Machine-learning estimates, not calculations

P6̄m2 tungsten mononitride (0001)/Pm3̄n tungsten(110) junction by surrogate r²SCAN+rVV10 => work of separation W_sep 6.66 J m-2
Fm3̄m LaMg₃(111)/Pm3̄m MgAg(110) junction by surrogate r²SCAN+rVV10 => work of separation W_sep 1.81 J m-2
P4₂/mnm CoGa₃(111)/P6/mmm magnesium diboride (101̄1) junction by surrogate r²SCAN+rVV10 => work of separation W_sep 1.95 J m-2
tantalum(110)/β-gallia-type gallium oxide (100) by surrogate r²SCAN+rVV10 (remark: this method failed a lab check: a work of adhesion's change between two substrates) => work of separation W_sep 2.09 J m-2
P63/mmc BaNiO3(10-10) on Pnma SnSe(100) by surrogate r²SCAN+rVV10 => work of separation W_sep 0.37 J m-2
nickel monoaluminide (110)/yttrium oxide (110) by surrogate r²SCAN+rVV10 (remark: this method failed a lab check: a work of adhesion's change between two substrates) => work of separation W_sep 1.29 J m-2
Cmcm zirconium monosilicide (010)/P4₁2₁2 silica(001) junction by surrogate r²SCAN+rVV10 (remark: this method failed a lab check: work of separation) => work of separation W_sep 1.44 J m-2
Fm3̄m copper(111)/Fm3̄m thorium mononitride (100) junction by surrogate r²SCAN+rVV10 => work of separation W_sep 2.37 J m-2
Fm3̄m iridium(111)/C2/c gadolinium niobate (010) junction by surrogate r²SCAN+rVV10 (remark: this method failed a lab check: work of separation) => work of separation W_sep 1.04 J m-2
gold(001)/lithium oxide (111) by surrogate r²SCAN+rVV10 (remark: this method failed a lab check: a work of adhesion's change between two substrates) => work of separation W_sep 0.76 J m-2
Pnma Co2Si(101) on P63/mmc Zn(0001) by surrogate r²SCAN+rVV10 => work of separation W_sep 2.97 J m-2
Fm3̄m dysprosium dihydride (110)/Pm3̄m BaNbO₃(100) junction by surrogate r²SCAN+rVV10 => work of separation W_sep 1.92 J m-2